Machine-learning estimates, not calculations

According to ML-estimated hybrid DFT (HSE06), a Cuᵢ-V_{Mo} pair in 2H-MoS₂ [P6₃/mmc] (remark: shallow levels aren't counted) has an ε(0/-) − E_v of 0.37 eV. At the ML-predicted hybrid DFT (HSE06) level, Na on Al's site next to Zn on Al's site in wurtzite AlN [P63mc] (remark: shallow levels aren't counted) shows an ε(2-/3-) − E_v of 2.64 eV. At the ML-estimated hybrid DFT (HSE06) level, a Ti_{Hf}-Ta_{Hf} pair in monoclinic HfO₂ [P2₁/c] (remark: shallow levels aren't counted) shows an ε(2+/+) − E_v of 0.11 eV. At the ML-hybrid DFT (HSE06) level, a Crᵢ-As_{Si} pair in 4H-SiC (remark: shallow levels aren't counted) shows an ε(3+/2+) − E_v of 0.38 eV. According to surrogate hybrid DFT (HSE06), a Mnᵢ-Sr_{Zn} pair in zincite (ZnO) (remark: shallow levels aren't counted) has an ε(2+/+) − E_v of 1.61 eV. At the estimated hybrid DFT (HSE06) level, a Ta_{Hf}-Na_{Zr} pair in HfZrO₄ [Pc] (compositionally ordered alloy) (remark: shallow levels aren't counted) shows an ε(2+/+) − E_v of 0.52 eV. At the ML-estimated hybrid DFT (HSE06) level, a V_{Ge}-Sn_{Ge} pair in zinc-blende SiGe [F-43m] (compositionally ordered alloy) (remark: shallow levels aren't counted) shows an ε(0/-) − E_v of 0.54 eV. At the ML-predicted hybrid DFT (HSE06) level, Na on Al's site next to interstitial Mn in α-Al2O3 [R-3c] (remark: shallow levels aren't counted) shows an ε(-/2-) − E_v of 6.36 eV. According to ML-estimated hybrid DFT (HSE06), a Nᵢ-Re_{La} pair in hexagonal La₂O₃ [P-3m1] (remark: shallow levels aren't counted) has an ε(-/2-) − E_v of 4.59 eV. At the surrogate hybrid DFT (HSE06) level, a Ta_{Ti}-C_{O} pair in tetragonal SrTiO₃ [I4/mcm] (remark: shallow levels aren't counted) shows an ε(+/0) − E_v of 2.66 eV. According to surrogate hybrid DFT (HSE06), a Nᵢ-Sr_{In} pair in InGaZnO₄ [P2/m] (compositionally ordered alloy) (remark: shallow levels aren't counted) has an ε(-/2-) − E_v of 2.78 eV. According to ML-estimated hybrid DFT (HSE06), a Mnᵢ-N_{O} pair in monoclinic Ga₂O₃ (remark: shallow levels aren't counted) has an ε(2+/+) − E_v of 2.14 eV. According to ML-estimated hybrid DFT (HSE06), As on W's site next to O on S's site in 2H-WS2 [P63/mmc] (remark: shallow levels aren't counted) has an ε(0/-) − E_v of 0.12 eV. According to ML-predicted hybrid DFT (HSE06), a V_{Si}-Y_{Si} pair in α-quartz SiO₂ (remark: shallow levels aren't counted) has an ε(2-/3-) − E_v of 6.2 eV. At the ML-predicted hybrid DFT (HSE06) level, an Oᵢ-Y_{B} pair in BN [F-43m] (remark: shallow levels aren't counted) shows an ε(2+/+) − E_v of 0.16 eV. According to ML-hybrid DFT (HSE06), Re on In's site next to Ta on In's site in bixbyite In2O3 [Ia-3] (remark: shallow levels aren't counted) has an ε(4+/3+) − E_v of 1.58 eV. According to surrogate hybrid DFT (HSE06), an Y_{Ga}-Ca_{Ga} pair in hexagonal GaN (remark: shallow levels aren't counted) has an ε(0/-) − E_v of 0.55 eV. At the ML-predicted hybrid DFT (HSE06) level, a P_{Si}-Ba_{Si} pair in Si₂N₂O [Cmc2₁] (remark: shallow levels aren't counted) shows an ε(-/3-) − E_v of 5.76 eV. According to ML-hybrid DFT (HSE06), a Ti_{Y}-F_{O} pair in C-type Y₂O₃ (remark: shallow levels aren't counted) has an ε(0/2-) − E_v of 5.41 eV. At the surrogate hybrid DFT (HSE06) level, Bi on Ge's site next to F on Ge's site in diamond-cubic Ge [Fd-3m] (remark: shallow levels aren't counted) shows an ε(2+/+) − E_v of 0.22 eV. According to ML-hybrid DFT (HSE06), a Zr_{In}-Ta_{In} pair in zinc-blende InP (remark: shallow levels aren't counted) has an ε(3+/2+) − E_v of 0.68 eV. According to estimated hybrid DFT (HSE06), a V_{Al}-C_{Al} pair in rhombohedral perovskite LaAlO₃ (remark: shallow levels aren't counted) has an ε(3+/2+) − E_v of 0.36 eV. According to surrogate hybrid DFT (HSE06), a V_{C}-Zr_{C} pair in C [Fd-3m] (remark: shallow levels aren't counted) has an ε(+/0) − E_v of 0.51 eV. At the surrogate hybrid DFT (HSE06) level, a Nb_{Mg}-Na_{Mg} pair in periclase (MgO) (remark: shallow levels aren't counted) shows an ε(2+/+) − E_v of 2.95 eV.